formula & space group & functional & result \\
\hline
cubic B6 Ru23 & Fm-3m & ML-r²SCAN & net magnetic moment 0.001 μB/atom \\
monoclinic Al3 B1 Co1 Si1 & Pm & ML-r²SCAN & log moment slope with log volume 3.86 \\
tetragonal Cu2 Mg1 Pt3 & P4/mmm & ML-r²SCAN & net magnetic moment 0.000 μB/atom \\
orthorhombic Co1 La3 Sr1 & Cmmm & ML-r²SCAN & wavelength (dip in reflectance) 532 nm \\